These calculated values have been blurred a little, so none is exact.

Property: work of separation; system: a RuAl(110)/InGaAs2(100) [zincblende (110)] stack (remark: this method failed a lab check: work of separation); approximate r2SCAN+rVV10 value: about 1.66 J m-2.
For reference, the approximate r2SCAN meta-GGA segregation energy normalized by the number of defects for a Σ13(320) Cu grain boundary with S at interstitial site 1 and S substituted at the loose site is -1.0 eV.
Property: pair binding energy for neutral pair from neutral constituents (positive means attraction); system: an interstitial hydrogen atom next to a boron substitutional on magnesium in MgO; approximate HSE06 hybrid DFT value: about 5.7 eV.
The table lists the approximate HSE06 hybrid DFT pair binding energy for neutral pair from neutral constituents (positive means attraction) for an interstitial hydrogen atom next to a boron substitutional on silicon in β-Si3N4 (P6_3/m) as about 4.47 eV.
Next is Mg replacing Ge or Si at the interface between Si0.75Ge0.25 and the Si(110) substrate (1.19×10¹⁴ per cm²) (remark: another sort of site lies lower; the alloy is an ordered stand-in), where approximate r2SCAN meta-GGA puts the energy on the Ge site in the first atomic layer of Si0.75Ge0.25 relative to the main interface site at 0.0 eV.
Question: For the InOBr/ZnPS3 vdW heterojunction (remark: this method failed a lab check: barrier for holes), what is the VBO (ZnPS3 relative to InOBr) in approximate r2SCAN+rVV10 with HSE06 band edges? Answer: about 1.45 eV.
In the approximate r2SCAN (VASP, unrelaxed) description of P for Ge in plane 2 (site 3, with 1 Ge and 3 Si as neighbours) at a contact of amorphous Ti0.33(Si,Ge)0.67 on Si0.5Ge0.5, sample 3, the Φ_Bn shift is -0.64 eV.
This section concerns Te migration by the vacancy mechanism in Ge (Fd-3m, diamond-cubic, on Ge's site, paired with a vacancy of Ge, charge -2), whose highest saddle-point energy for solute jumps in approximate HSE06 hybrid DFT is 0.47 eV.
The approximate r2SCAN with HSE06 band edges n-SBH for Si(111) with a Ni2Si overlayer, with Ag segregation (remark: this method failed its lab check) is about 0.96 eV.
We report the approximate r2SCAN+rVV10 work of separation for the Ni(001)/valentinite-structured Sb2O3(100) interface (remark: this method failed a lab check: a work of adhesion's change between two substrates) as 0.4 J m-2.
System: interstitial indium diffusion in ordered zinc-blende SiGe (F-43m, singly positive) (remark: In r2SCAN the search met a form with two or more host atoms on other elements' sites, 1.3 eV under the path's top); functional: approximate HSE06 hybrid DFT; migration barrier in all three dimensions: about 2.0 eV.
The approximate r2SCAN meta-GGA result for the most negative segregation energy of F dissolved in Au at 600 K is -0.1 eV.
